# ML estimates for possibly hypothetical materials (not simulated directly)

The (001) surface of ScMg5Ag6 (Immm) was studied in ML-r2SCAN+rVV10, where its surface energy σ equals 1.16 J m⁻².
Within ML-r²SCAN, CdSrB3Sb5O14 (No. 7) is found to have a bulk modulus B0 of 44.3 GPa.
a-La–Si–O–N (24.8 at.% La, 13.4 at.% Si, 57.5 at.% O and 4.3 at.% N) was studied in an ML model of a learned potential, where its ρ_mass equals 5.23 g/cc.
Within ML-HSE06, a substitutional aluminum impurity at the tin site in BaSnP2O8 (No. 12) (remark: further charges may be stable) is found to have a (0/1-) acceptor level above the valence band of 0.81 eV.
Within ML-r²SCAN, lanthanum orthoniobate (No. 60) is found to have a hole effective mass of 2.74 m_e.
Within ML-r2SCAN+rVV10, C10H6N4O5Zn (No. 2) is found to have a predicted electronic band gap of 2.80 eV.
Within ML-r²SCAN, the a-HfO2–Hf3Al interface, with 4.5 interfacial O atoms per nm² (remark: a learned potential made the glass) is found to have a work of separation W_sep without relaxation of 3.55 J m⁻².
amorphous Ta73Ge22Nb5 oxide was studied in ML-r2SCAN with HSE06's shift (remark: a learned potential made the glass; this method failed a lab check), where its predicted Eg (Tauc) equals 4.71 eV.
HfCeNa2S5 (No. 118) was studied in ML-r²SCAN, where its electron effective mass equals 26.2 m_e.
Within ML-r²SCAN, Pd2CuTi9O3 (No. 140) is found to have a modulus of elasticity in shear of 80 GPa.
K2BaN4O8 (No. 12) was studied in ML-r²SCAN, where its optical dielectric constant equals 2.43.
Within ML-r2SCAN+rVV10, the (101) face of Cs2As6Te (No. 2) is found to have a VBM depth below vacuum of 4.06 eV.
a-GeTeSe (atomic ratio Ge:Te:Se = 11:60:29) was studied in ML-r²SCAN (remark: a learned potential made the glass), where its zero-frequency dielectric constant equals 23.9.
Within an ML model of the study of adsorption in HSE06+D4 (starting from r2SCAN's structures), the (011) face of Sn5AuGe (No. 6) is found to have an adsorption energy ΔE_Cl calculated with HSE06+D4 of -0.89 eV.
Within ML-r²SCAN, yttrium in ruthenium at 500 K is found to have a ΔG_seg at grain boundaries of -1.14 eV.
Within ML-r²SCAN, Si and Ca on each other's sites in CaSiAs2 (No. 122) (charge: 0) is found to have a total energy change on exchanging the positions of two nearby atoms of 2.66 eV.